ML estimates for possibly hypothetical materials (not simulated directly):

We ran ML-HSE on Be2CoCuO4 (No. 166) and found that its electronic part of the relative permittivity (εel) is 4.72. We ran ML-r²SCAN on the (100) surface of Co2FeIn4 (No. 123) and found that its γ_surf is 1.09 J m-2.